- Ca2SnTe4 (space group Pnma): ML-r2SCAN + spin-orbit coupling α (VB spin splitting) 0.0000 eV Å
- C24H24N4O4Mo (space group P-1): ML-r2SCAN + spin-orbit coupling α (VB spin splitting) 0.0000 eV Å
- Gd7YNb8O32 (space group C2): ML-r2SCAN + spin-orbit coupling α (VB spin splitting) 0.0611 eV Å
- K2Bi2La2P4O16(OH)2 (space group P-1): ML-r2SCAN + spin-orbit coupling α (VB spin splitting) 0.0000 eV Å
- Rb8Te2PAu4N (space group Cmc21): ML-r2SCAN + spin-orbit coupling α (VB spin splitting) 0.1208 eV Å
- Na3ZrAuO5 (space group P-1): ML-r2SCAN + spin-orbit coupling α (VB spin splitting) 0.0000 eV Å
- Bi2Te2BrCl (space group P3m1): ML-r2SCAN + spin-orbit coupling α (VB spin splitting) 0.7552 eV Å
- Ac3Co2ScO9 (space group P-3m1): ML-r2SCAN + spin-orbit coupling α (VB spin splitting) 0.0000 eV Å
- MgGaAlO4 (space group Cmcm): ML-r2SCAN + spin-orbit coupling α (VB spin splitting) 0.0000 eV Å
- K2GeO2S (space group C2/m): ML-r2SCAN + spin-orbit coupling α (VB spin splitting) 0.0000 eV Å
- Sc2WO6 (space group P-31m): ML-r2SCAN + spin-orbit coupling α (VB spin splitting) 0.0000 eV Å
- B2SbP (space group Cm): ML-r2SCAN + spin-orbit coupling α (VB spin splitting) 0.2119 eV Å
- Rb3SrCd2Cl9 (space group P4/ncc): ML-r2SCAN + spin-orbit coupling α (VB spin splitting) 0.0000 eV Å
- CsNaCoO (space group P21/m): ML-r2SCAN + spin-orbit coupling α (VB spin splitting) 0.0000 eV Å
- Li5AsSe4 (space group P-1): ML-r2SCAN + spin-orbit coupling α (VB spin splitting) 0.0000 eV Å
- Na4Sn3GeP4 (space group R3m): ML-r2SCAN + spin-orbit coupling α (VB spin splitting) 0.1861 eV Å